monoclinic Ge$_2$RbS$_6$Sb (space group P2$_1$/c, monoclinic) by ML-r²SCAN -> Poisson's ratio 0.255
monoclinic Li$_5$O$_6$Re (space group C2/m, monoclinic) by ML-r2SCAN shifted to the HSE06 gap -> Abbe value 12.2